{"compound": "BiTeSeF7", "space_group": "P-1", "method": "ML-HSE06", "formation energy [eV/atom]": -1.92}
{"compound": "TaPt4", "space_group": "I4/m", "method": "ML-r2SCAN", "formation energy [eV/atom]": -0.60}
{"compound": "Cu9ZnAl2", "space_group": "P4/mmm", "method": "ML-r2SCAN", "formation energy [eV/atom]": -0.14}
{"compound": "Al6MnGa2", "space_group": "P4/mmm", "method": "ML-r2SCAN", "formation energy [eV/atom]": -0.03}
{"compound": "DyMn3Al", "space_group": "P-31m", "method": "ML-r2SCAN", "formation energy [eV/atom]": -0.19}
{"compound": "ZrSn2O6", "space_group": "Pmma", "method": "ML-r2SCAN", "formation energy [eV/atom]": -2.46}
{"compound": "Tl2SnSe3", "space_group": "P2_1/m", "method": "ML-r²SCAN+rVV10", "formation energy [eV/atom]": -0.48}
{"compound": "KTiO(NO3)3", "space_group": "P2_1", "method": "ML-r²SCAN+rVV10", "formation energy [eV/atom]": -1.12}